Estimated by a model fitted to DFT

Pm-3n W(100) on Fm-3m Cs2ZrCl6(100)
functional: estimated r2SCAN+rVV10
remark: this method failed a lab check: work of separation
work of separation W_sep: 0.44 J/m^2

tetragonal MoO2(100)/SrCaSi(001)
functional: estimated r2SCAN+rVV10
remark: this method failed a lab check: work of separation
work of separation W_sep: 1.95 J/m^2

Fm-3m Th(110) on Fd-3m Si(100)
functional: estimated r2SCAN+rVV10
remark: this method failed a lab check: work of separation
work of separation W_sep: 2.98 J/m^2

P63/mmc Tm(10-10) on P63/mmc Sr(0001)
functional: estimated r2SCAN+rVV10
work of separation W_sep: 1.39 J/m^2

film of Ni(111) on ScPO4(100) (zircon structure)
functional: estimated r2SCAN+rVV10
remark: this method failed a lab check: a work of adhesion's change between two substrates
work of separation W_sep: 0.85 J/m^2

film of Os(0001) on LiTaO3(10−10) (lithium niobate structure)
functional: estimated r2SCAN+rVV10
remark: this method failed a lab check: a work of adhesion's change between two substrates
work of separation W_sep: 1.41 J/m^2

film of Nb(110) on TiSi(210) (FeB structure)
functional: estimated r2SCAN+rVV10
remark: this method has passed no lab check, and failed one on pairs that react
work of separation W_sep: 3.68 J/m^2

film of Ir(001) on PbWO4(101) (scheelite structure)
functional: estimated r2SCAN+rVV10
remark: this method failed a lab check: a work of adhesion's change between two substrates
work of separation W_sep: 0.94 J/m^2